Properties predicted by machine learning for known or invented materials (not simulated directly).

With ML-DFT (r2SCAN), we obtain for v_Si⁰ in TlSi₂O₄ (R-3m, no. 166) a change in net spin moment caused by a single vacancy of 0.03 μB.
With ML-DFT (r2SCAN), we obtain for v_N⁰ in In₄LuN₅ (C222₁, no. 20) a change in net spin moment caused by a single vacancy of 0.00 μB.
Calculations on v_Te⁰ in SmLiTe₂ (P2₁/c, no. 14) with ML-r2SCAN+rVV10 (remark: 4f moments left out) yield a change in net spin moment caused by a single vacancy of 0.00 μB.
With ML-DFT (r2SCAN), we obtain for v_N⁰ in CaHfN₂ (R-3m, no. 166) a change in net spin moment caused by a single vacancy of 0.00 μB.
Calculations on v_C⁰ in Sr₂GaC (Cmcm, no. 63) with ML-DFT (r2SCAN) yield a change in net spin moment caused by a single vacancy of 0.00 μB.
With ML-DFT (r2SCAN), we obtain for v_N⁰ in Ca₂ThSeN₂ (P-1, no. 2) a change in net spin moment caused by a single vacancy of 0.76 μB.
Calculations on a neutral C vacancy in ScTi3C2 (P63/mmc) with ML-DFT (r2SCAN) yield a change in net spin moment caused by a single vacancy of 0.00 μB.
With ML-DFT (r2SCAN), we obtain for Va_Ag⁰ in Cs₂AgVTeO₃ (Cc, no. 9) a change in net spin moment caused by a single vacancy of 0.64 μB.
With ML-DFT (r2SCAN), we obtain for a neutral Te vacancy in Sr10As2Te7 (Pnnm) a change in net spin moment caused by a single vacancy of 0.00 μB.
Calculations on v_Ni⁰ in Ni₄RuS₄ (I-42m, no. 121) with ML-DFT (r2SCAN) yield a change in net spin moment caused by a single vacancy of 0.00 μB.
With ML-DFT (r2SCAN), we obtain for v_As⁰ in Sr₂Ca₂Zn₂B₃As₄N₃ (P321, no. 150) a change in net spin moment caused by a single vacancy of 0.55 μB.
With ML-DFT (r2SCAN), we obtain for Va_O⁰ in Sr₂VCr₂Fe₂O₁₁ (R-3, no. 148) a change in net spin moment caused by a single vacancy of 1.53 μB.
Calculations on a neutral O vacancy in IrMoO6 (P21/c) with ML-DFT (r2SCAN) yield a change in net spin moment caused by a single vacancy of 0.05 μB.
With ML-r2SCAN+rVV10, we obtain for v_N⁰ in Ba₂ZnN₂ (I4/mmm, no. 139) a change in net spin moment caused by a single vacancy of 0.00 μB.
With ML-DFT (r2SCAN), we obtain for a neutral S vacancy in Zn2SiS4 (I-4) a change in net spin moment caused by a single vacancy of 0.00 μB.
With ML-r2SCAN+rVV10, we obtain for v_S⁰ in YAsS₃ (P2/m, no. 10) a change in net spin moment caused by a single vacancy of 0.00 μB.
Calculations on v_Ga⁰ in Y₂GaBi (Cmcm, no. 63) with ML-DFT (r2SCAN) yield a change in net spin moment caused by a single vacancy of 0.01 μB.
With ML-DFT (r2SCAN), we obtain for v_Sr⁰ in SrScZn (Pnma, no. 62) a change in net spin moment caused by a single vacancy of 0.00 μB.
With ML-DFT (r2SCAN), we obtain for v_C⁰ in ordered Zr₂.₅Ti₂.₅Sc₃Si₄C₄ (Pm, no. 6) a change in net spin moment caused by a single vacancy of 0.01 μB.
Calculations on v_Pd⁰ in Y₃Al₈Ni₃Pd₈ (Pmmm, no. 47) with ML-DFT (r2SCAN) yield a change in net spin moment caused by a single vacancy of 0.00 μB.
With ML-DFT (r2SCAN), we obtain for v_N⁰ in ordered Ca₀.₅Sr₀.₅CeN₂ (R-3m, no. 166) a change in net spin moment caused by a single vacancy of 0.66 μB.
Calculations on v_O⁰ in BaHfSi₃O₉ (P-1, no. 2) with ML-DFT (r2SCAN) yield a change in net spin moment caused by a single vacancy of 0.00 μB.
With ML-DFT (r2SCAN), we obtain for v_Ag⁰ in Ag₂SnSSe₂ (Imm2, no. 44) a change in net spin moment caused by a single vacancy of 0.00 μB.
Calculations on v_Zn⁰ in Li₃Sn₂Zn₄ (P-3m1, no. 164) with ML-DFT (r2SCAN) yield a change in net spin moment caused by a single vacancy of 0.00 μB.
Calculations on a neutral Se vacancy in RuTeSe (P213) with ML-DFT (r2SCAN) yield a change in net spin moment caused by a single vacancy of 0.00 μB.
With ML-r2SCAN+U, we obtain for a neutral O vacancy in Mn4ZnCoP3O12 (C2) a change in net spin moment caused by a single vacancy of 0.00 μB.
With ML-DFT (r2SCAN), we obtain for Va_O⁰ in V₆Mo₃O₁₄ (P3, no. 143) a change in net spin moment caused by a single vacancy of 0.01 μB.
Calculations on a neutral O vacancy in Sr2ZnRuO6 (I4/m) with ML-DFT (r2SCAN) yield a change in net spin moment caused by a single vacancy of 1.98 μB.
Calculations on v_O⁰ in MoTeO₆ (R-3, no. 148) with ML-hybrid DFT (HSE06) yield a change in net spin moment caused by a single vacancy of 0.00 μB.
Calculations on a neutral S vacancy in Co3CsGeS2 (R-3m) with ML-DFT (r2SCAN) yield a change in net spin moment caused by a single vacancy of 0.15 μB.
With ML-DFT (r2SCAN), we obtain for v_Pd⁰ in Pd₃Sn (Pm-3m, no. 221) a change in net spin moment caused by a single vacancy of 0.00 μB.
Calculations on v_Ti⁰ in Ir₂TiIn (I4/mmm, no. 139) with ML-DFT (r2SCAN) yield a change in net spin moment caused by a single vacancy of 0.00 μB.